Estimates, from a fitted model

Columns: ML-estimated H_V [gigapascals]; ML-estimated thermal expansion coefficient α [10⁻⁶/K]
Bi3Au5O12, 5.0 10
La2.69Ho0.31NbO7, 6.3 10
Ta0.19Nb0.81C, 17 7.4
Sm2SnO, 3.2 13
Co2FeSi2 (I4/mmm), 9 11
TeO (tellurium monoxide), 2.7 18
Rb2FeO2, 1.9 22
Cu0.8Ni0.2, 3.0 15
YRh3Al, 7.0 10
Nb1.2Ca1.8, 1.3 16
Ag0.97Au0.03, 1.3 19